These calculated values have been blurred a little, so none is exact

Task: estimate the approximate HSE06 result for the (Nb_Hf–Ba_Hf) defect complex in monoclinic HfO₂ (space group P2₁/c, no. 14).
Answer: (-1/-2) charge transition level above the VBM 4.91 eV

Task: estimate the approximate HSE06 result for the (Feᵢ–Au_Si) defect complex in Si-I.
Answer: (+1/0) charge transition level above the VBM 0.17 eV